Task: estimate the ML-r²SCAN result for a-La<sub>2</sub>O<sub>3</sub>-HfO<sub>2</sub>-BaO (molar ratio 29.9:54.5:15.6) (remark: a learned potential made the glass).
Answer: static dielectric constant 20.8

Q: What does ML-r²SCAN give for orthorhombic HfCr<sub>6</sub>Ga<sub>6</sub> [Immm, #71]?
A: The G-modulus is 79 GPa.

Q: What does ML-r²SCAN give for PdCu on CdZnTe2(001)?
A: The interfacial energy σ is 0.45 J/m2.

Task: estimate the ML-HSE result for monoclinic Li<sub>6</sub>MnNi<sub>6</sub>PtO<sub>16</sub> [C2/m, #12].
Answer: estimated energy band gap 1.34 eV

Task: estimate the ML-r²SCAN+rVV10 result for bilayer AuI (remark: this method failed a lab check).
Answer: work of separation W<sub>sep</sub> 0.262 J/m2

Q: What does ML-HSE give for BaVAsO6 [P312]?
A: The estimated energy band gap is 2.85 eV.

Task: estimate the ML-r²SCAN+rVV10 result for TiCl<sub>2</sub> in bilayer form (remark: this method failed a lab check).
Answer: work of separation W<sub>sep</sub> 0.198 J/m2

Q: What does ML-r²SCAN give for YInGe2Pt [I4/mmm]?
A: The resistivity ρ at 300 K is 43.4 μΩ-cm.

Task: estimate the ML-r²SCAN result for In6Cu4Tm [I-42m, No. 121].
Answer: bulk elastic modulus 81 GPa

Q: What does ML-r²SCAN give for the (10-15) facet of trigonal Mg<sub>3</sub>Co<sub>9</sub>Sn<sub>5</sub>B<sub>8</sub> [P312, #149]?
A: The electron work function is 4.41 eV.

Q: What does ML-r²SCAN+U and HSE06 give for monoclinic Sr<sub>6</sub>Ca<sub>4</sub>Cr<sub>10</sub>O<sub>25</sub> [Cc, #9]?
A: The ε(0) is 15.6.

Q: What does ML-HSE give for the (100) facet of monoclinic Tl<sub>4</sub>Ga<sub>2</sub>O<sub>5</sub> [P2<sub>1</sub>/c, #14] (from the bulk band edges)?
A: The ionization potential (IP) is 5.11 eV.